Neural-network predictions for known or invented materials (not first-principles results):

[ML-r2SCAN] Cr9Pd2Al [No. 2]: plasma energy ħω_p = 1.68 eV